Estimates for ideal, clean interfaces

Fm-3m Li3Sb(111) on P21/m In6S7(001) was studied in estimated r2SCAN+rVV10, where its W_sep equals 0.7 J/m^2. Within estimated r2SCAN+rVV10, the YGe(010)/tetragonal BaTiO₃(110) interface (remark: this method failed a lab check: work of separation) is found to have a W_sep of 1.47 J/m^2. Within estimated r2SCAN+rVV10, the Ta₂Ni(211)/ZrSiO₄(110) interface (remark: this method failed a lab check: work of separation) is found to have a W_sep of 1.71 J/m^2. Pm-3m TmTl(100) on Fm-3m TaC(100) was studied in estimated r2SCAN+rVV10, where its W_sep equals 2.66 J/m^2.